Neural-network predictions for possibly hypothetical materials.

With ML-r²SCAN+rVV10, we obtain for K3Bi3SnS8 [R-3m] a shear modulus of 23.3 GPa. With ML-r²SCAN+rVV10 with HSE06 band edges, we obtain for a cubic Rh(100) contact on orthorhombic Ba$_2$ZnAs$_2$(010) (remark: this method failed a lab check) an electron barrier of 0.20 eV. With ML-r²SCAN+rVV10, we obtain for Ga(010) in contact with SrF$_2$(111) (remark: this method failed a lab check) a work of separation of 0.32 J/m². With ML-r2SCAN meta-GGA, we obtain for glassy As$_7$Te$_{30}$Se$_{63}$ (at.%) (remark: a learned potential made the glass) a static dielectric constant of 17.9. Calculations on the Ti(11$\bar{2}$0)–1L PdS$_2$ interface with ML-r²SCAN+rVV10 yield a unrelaxed work of separation of 7.55 J/m². With ML-r²SCAN+rVV10, we obtain for glassy (Ta$_2$O$_5$)$_{0.493}$(HfO$_2$)$_{0.507}$ (remark: a learned potential made the glass) a Young's modulus of 106 GPa. With ML-r²SCAN+rVV10 with HSE06 band edges, we obtain for holmium incorporated on the cadmium sublattice (Ho$_{\mathrm{Cd}}$) in Cd$_3$BeSe$_4$ [P$\bar{4}$3m] (remark: further charges may be stable; 4f levels left out) a transition level above valence band (+1/0) of 2.09 eV. With ML-r2SCAN meta-GGA, we obtain for Mg$_2$Ta$_2$W$_3$N$_8$ [Cmcm] (calculated at 300 K) an isotopically pure lattice thermal conductivity of 40 W/(m K). Calculations on Sc$_2$TiO$_3$ [I4/mmm] with ML-r2SCAN meta-GGA yield a resistivity at 300 K of 44.4 μΩ cm. Calculations on glassy (ZnO)$_{0.87}$(Sc$_2$O$_3$)$_{0.102}$(In$_2$O$_3$)$_{0.028}$ with ML-r²SCAN+rVV10 (remark: a learned potential made the glass) yield a density of 5.28 g/cm³. Calculations on nitrogen incorporated on the phosphorus sublattice (N$_{\mathrm{P}}$) in Au$_3$SnP$_7$ [P2$_1$/m] (optimal growth conditions for forming the defect) with ML-r²SCAN with HSE06 band edges (remark: further charges may be stable) yield a formation energy with Fermi level in mid gap of 1.99 eV. Calculations on P63/mmc Zn(0001) on P42/mnm IrO2(100) with ML-r²SCAN+rVV10 (remark: this method failed a lab check) yield a work of separation of 2.12 J/m². Calculations on GdSc$_6$Ge$_6$ [P6/mmm] with ML-GGA-PBEsol yield a resistivity at 300 K of 66 μΩ cm. With ML-r2SCAN meta-GGA, we obtain for Y$_{14}$Sn$_2$Sb$_2$P$_3$S$_7$ [P$\bar{4}$m2] a bulk modulus of 82 GPa. With ML-r²SCAN+rVV10, we obtain for amorphous Zr44P20Se36 (remark: a learned potential made the glass) a Young's modulus of 79 GPa. With ML-r2SCAN meta-GGA, we obtain for Al2RhGe3 [P212121] a bulk modulus of 107 GPa. With ML-r²SCAN+rVV10 with HSE06 band edges, we obtain for a missing magnesium atom (v$_{\mathrm{Mg}}$) in Mg$_2$Be$_3$Se$_5$ [I$\bar{4}$m2] (optimal growth conditions for forming the defect) (remark: further charges may be stable) a formation energy with Fermi level in mid gap of 0.62 eV. Calculations on glassy (SiO$_2$)$_{0.734}$(Al$_2$O$_3$)$_{0.234}$(Sc$_2$O$_3$)$_{0.032}$ with ML-r2SCAN meta-GGA (remark: a learned potential made the glass) yield a formation energy of -3.01 eV/atom. With ML-r²SCAN+rVV10 with HSE06 band edges, we obtain for Ni(001) in contact with Ca-terminated CaTiO$_3$(010) an electron barrier of 0.99 eV. With ML-HSE06 hybrid DFT, we obtain for InTaS$_4$ [P1] a predicted band gap of 1.01 eV. Calculations on a (100) slab of Fe$_2$PtCu [I4/mmm] with ML-r2SCAN meta-GGA yield a surface energy of 2.09 J/m2. Calculations on glassy (SiO$_2$)$_{0.8}$(SrO)$_{0.11}$(HfO$_2$)$_{0.09}$ with ML-r²SCAN+rVV10 (remark: a learned potential made the glass) yield a density of 3.06 g/cm³. Calculations on Ti$_3$Ni$_3$Sb$_4$ [I$\bar{4}$3d] with ML-r2SCAN meta-GGA yield a mean lattice thermal conductivity with one isotope of each element at 300 K by the Boltzmann equation in r2SCAN of 2.94 W/(m K). Calculations on Ra$_3$MoO$_6$ [P2$_1$/c] with ML-HSE06 hybrid DFT (remark: without LO-TO splitting) yield a highest zone-center phonon of 756 cm-1.